Crystal; Functional; Remark; Interface separation energy [J/m^2]
Li(100)/AlN(10-10) junction, coincidence cell 2; ML-r2SCAN+rVV10; this method failed a lab check; 1.65
P-6m2 WN(10-12) on F-43m GaAs(110), fit 2; ML-r2SCAN+rVV10; this method failed a lab check; 2.65
SnTe(100)/NaHF2(01-12) junction; ML-r2SCAN+rVV10; this method failed a lab check; 0.21
MgTiO3(10-14)/CaO(100) junction; ML-r2SCAN+rVV10; this method failed a lab check; 0.79
TaN(11-20) [P-6m2]/MgTa2O6(100) junction; ML-r2SCAN+rVV10; this method failed a lab check; 2.35
CuAlTe2(110)/Au(110) junction, coincidence cell 3; ML-r2SCAN+rVV10; this method failed a lab check; 1.40
AgIn5Se8(001)/BaS3(101) junction; ML-r2SCAN+rVV10; this method failed a lab check; 0.48
P63/mmc VP(10-10) on Fm-3m SrSe(100); ML-r2SCAN+rVV10; this method failed a lab check; 0.46
AgCd2GaS4(100)/Cu2MgSiSe4(010) junction; ML-r2SCAN+rVV10; this method failed a lab check; 0.49
OsP2(101)/Ru(10-11) junction; ML-r2SCAN+rVV10; this method failed a lab check; 4.87
LuMg(110)/AlGaN2(100) [wurtzite (11-20)] junction; ML-r2SCAN+rVV10; this method failed a lab check; 2.66
NiSb(10-11)/BaWO4(001) junction; ML-r2SCAN+rVV10; this method failed a lab check; 0.77
InSe(0001) [P6_3/mmc]/Cr2AlC(0001) junction; ML-r2SCAN+rVV10; this method failed a lab check; 2.07
WSe2(0001)/Cr2AlC(10-10) junction, coincidence cell 3; ML-r2SCAN+rVV10; this method failed a lab check; 0.54
Rh(111)/Ba3SnO(100) junction; ML-r2SCAN+rVV10; this method failed a lab check; 2.42
Na(100)/triclinic HfZrO4(001) [baddeleyite (001)] junction; ML-r2SCAN+rVV10; this method failed a lab check; 0.77
TiGe2(111)/InP(110) junction; ML-r2SCAN+rVV10; this method failed a lab check; 0.94
PrH2(111)/Ba2ZnAs2(110) junction; ML-r2SCAN+rVV10; this method failed a lab check; 0.55
BaMoO4(001)/Bi2Te3(0001) junction; ML-r2SCAN+rVV10; this method failed a lab check; 0.29
Y2MoO6(100)/TiO2(100) [P4_2/mnm] junction, coincidence cell 2; ML-r2SCAN+rVV10; this method failed a lab check; 1.12
TlCl(110)/Ba2PbO4(001) junction; ML-r2SCAN+rVV10; this method failed a lab check; 0.66
bixbyite-type Pr2O3(110)/trigonal SiO2(01-11) junction, coincidence cell 3; ML-r2SCAN+rVV10; this method failed a lab check; 2.17
Cmc21 K2Se3(010) on I4/mmm KrF2(101); ML-r2SCAN+rVV10; this method failed a lab check; 1.36
BaZnO2(01-12)/CdO(100) junction; ML-r2SCAN+rVV10; this method failed a lab check; 1.20